Estimates, from a fitted model

# ML-estimated band gap [eV]; ML-estimated compression modulus [GPa]; ML-estimated coefficient of thermal conductivity [W/m·K]
Gd3TeO6F3: 4.4 127 1.7
Al1.85In0.15CdS4: 3.7 44.8 2.0
Y2ZnMnO6: 2.2 180 2.5
MnP4Se8: 1.9 28.7 3.3
AgGeAsSe4: 1.7 28.3 0.54
Cu3AsS4Cl: 1.8 60 1.6
Ti0.3Ge0.7O2: 3.5 177 8
CaGeS3: 2.9 39.7 1.7
Ho2CuO6: 1.7 132 3.6
AgCs2I6In: 1.7 16.3 0.35
WSe1.22Te0.78: 1.2 45.9 13
Rb2AgCrCl6: 2.4 27.3 0.52
NaSc0.85Gd0.15S2: 3.2 55 2.9
AgSe: 0.8 40.8 2.3
Fe1.84Ga0.16Mo3O8: 1.1 147 4.9
SrMnTeF: 1.8 48.0 2.9